# Learned estimates of DFT results for materials that may not exist

According to ML-r²SCAN+rVV10, In3SnBi [No. 12] has an imaginary permittivity ε″ at 633 nm of 25.1.